Estimates, from a fitted model

ML-estimated mean atomic volume [Å³ per atom]
LiHg$_2$IO$_2$ 20.2
CeTeBrO$_4$ 17.47
P$\bar{1}$ Sn$_2$H$_6$C$_3$As$_3$Zr$_9$ 14.26
RbScSe$_2$ (rubidium scandium selenide) 27.2
Ba$_2$CuTe$_{0.14}$W$_{0.86}$O$_6$ 13.39
LiPH21N7O3 8.34
NaRu intermetallic 19.82
P2$_1$/m B$_8$H$_6$CO$_5$ 10.13
K2Yb2Cu4As2O13 13.44
Fe$_2$CuSe$_4$ (iron copper selenide) 18.63
(NH4)2AgAlI6 22.3
LiNb3ZnO9 11.41
Cmmm KNiBr3 27.5
Dy$_2$Cu$_2$Pb intermetallic 21.3
Ba$_3$Br$_2$O$_2$ 27.4
ZrSnGe (zirconium tin germanide) 20.3
HgC$_2$As$_3$H$_2$Cl 18.65
Rb$_2$CeBr$_6$ (rubidium cerium bromide) (P$\bar{3}$m1) 36.4
Pnma K2Se2Ag 30.0
Na3CuPHfO7 12.38
CaGa$_2$Zn$_2$O$_6$ (calcium gallium zinc oxide) 12.22
ScPAu 17.52
Cl$_6$IrK$_2$Na 25.6
B$_2$H$_8$AuS$_{1.92}$N$_4$ClO$_{0.08}$ 12.04